Estimates, from a fitted model

# ML-estimated modulus of compression [GPa]; ML-estimated fusion temperature [K]; ML-estimated elastic modulus E [GPa]; ML-estimated formation energy [eV/atom]; ML-estimated Debye temperature [K]
SrLaCrHfO6, 165 2685 230 -3.40 479
Pt3Sb7, 137 1375 150 -0.49 274
La4SiO8, 125 2310 130 -3.72 391
ZnGd2Cl0.05O3.95, 123 2104 140 -3.20 363
ZnC9N, 98 1635 140 0.15 649
Fe0.873Cu0.097Sb2, 92 1074 150 -0.08 319
CaTi0.96Si1.04O5, 124 1654 180 -3.32 622
KNi6Au3F8, 90 1099 80 -1.45 260
SiB2O5, 85 1151 160 -2.87 748
PrSbO4, 140 1961 160 -2.65 421
NaNi2P2, 98 1295 120 -0.57 387
MgSn2O5, 159 2052 200 -2.22 507
Ba2MgS3, 47.9 1736 65 -2.17 265
Cr2SnO4, 129 1777 150 -2.06 409
AlTlCd3Te5, 28.6 1015 34 -0.48 145
EuHgPd, 63 1153 62 -0.70 167
NaCaCd2F7, 73 1216 77 -2.99 345
Cr2CO4 (Fddd, No. 70), 116 1721 170 -1.92 553
Ir0.11Os0.89 (Fm-3m, No. 225), 397 3127 651 -0.03 458
LuTeBr, 24.7 1503 38 -1.72 156
RuSe2O6, 28.7 794 47 -0.94 266
GdTi2O6, 157 2003 190 -3.45 519
MgN2, 86 1180 110 -0.31 573
TiFeSn0.09Sb0.91, 118 1558 150 -0.45 353
Te3H2RhO12, 64 926 90 -1.04 352
TaPO, 219 1979 250 -1.78 423
La3RhO6, 129 2177 140 -3.08 368
Nb0.7Lu0.3, 112 1828 74 -0.01 187
BaLi4SO6, 60 1279 80 -2.47 456
K4PbCl6, 16.3 828 21 -1.92 182
EuCo7O12 (C2/m), 215 1668 230 -1.52 535
Ba2Mn0.7Fe0.3ReO6, 133 1675 140 -2.52 343